Within ML-DFT-r2SCAN, dilute-limit Au incorporation in zirconium (space group P6$_3$/mmc, #194) is found to have a solution enthalpy referenced to the pure solute element of -0.70 eV.